Machine-learning estimates, not calculations

compound & space group & system & theory & remark & result \\
\hline
Al2O3 & R-3c & interstitial W atom in charge state +1, corundum & surrogate r2SCAN & - & hopping barrier for long-range diffusion 2.64 eV \\
zinc-blende GaSb & F-43m & Li-on-Ga substitution adjacent to substitutional Lu on the Ga site & ML-predicted HSE06 & - & binding energy (Fermi level at mid-gap) 0.02 eV \\
monoclinic HfO2 & P21/c & nearest-neighbour pair of Ta occupying one Hf site and W occupying one Hf site & ML-predicted HSE06 & shallow levels aren't counted & -2/-3 thermodynamic level (from VBM) 5.52 eV \\
Si2N2O & Cmc21 & Re_Si-Cu_i complex & estimated HSE06 & - & binding energy of the +2 complex -0.34 eV \\
wurtzite GaN & P63mc & Ag on Ga's site next to As on N's site & ML-HSE06 & shallow levels aren't counted & transition level below conduction band (+3/+2) 3.09 eV \\
hexagonal La2O3 & - & Al_La-P_O pair & ML-estimated HSE06 & - & binding energy associated with Al_La(0) + P_O(-1) → Al_La–P_O(-1) 0.95 eV \\
zinc-blende ZnS & - & Y_Zn-F_i pair & surrogate HSE06 & - & complex binding energy with E_F at the conduction band's bottom 0.67 eV \\
rhombohedral LiTaO3 & - & Ga interstitial, q = +3 & estimated r2SCAN & - & migration barrier 1.93 eV \\
h-BN & P63/mmc & carbon replacing a nitrogen atom next to molybdenum in place of one boron atom & surrogate HSE06 & shallow levels aren't counted & (+1/0) level measured from the valence band maximum 2.41 eV \\
wurtzite BeO & P63mc & Si on Be's site next to a vacancy of Be & ML-predicted HSE06 & shallow levels aren't counted & -2/-4 thermodynamic level below the CBM 0.33 eV \\
wurtzite ZnO & - & interstitial Mn, q = +3 & ML-estimated HSE06 & - & migration energy 0.95 eV \\
molybdenite (MoS2) & P63/mmc & Re on Mo's site next to W on Mo's site & ML-estimated HSE06 & - & fixed-charge binding energy for Re_Mo(+1) + W_Mo(0) → Re_Mo–W_Mo(+1) -0.19 eV \\